Estimates, from a fitted model

ML-estimated band gap [eV]
Cu(BrO3)2 = 2.82
Bi0.4Sb1.6Se3 = 0.95
K₂Pr₂C₂.₇Si₀.₃O₁₀ = 5.65
Pb₀.₄Sr₀.₆Te₀.₅Se₀.₃₅S₀.₁₅ = 1.18
Zn₃AsSe₄I = 2.23
Rb2SnI3.17Br2.83 = 1.59
AgHgAsSe₃ = 1.44
ZrFe(BiO₃)₂ = 1.62
Cs3Bi0.3Sb1.7Br9 = 2.45
Ca2TbNbO6 = 3.88
CdICl = 4.20
Tl₂SeBr₆ = 2.04
Ba₀.₈Mg₀.₂Se [P6₃mc] = 3.02
LuClO0.99N0.01 [R-3m] = 5.98
Cd₀.₈Zn₀.₂SiAs₂ [I4̄2d] = 1.60
AgAl5S8 = 3.33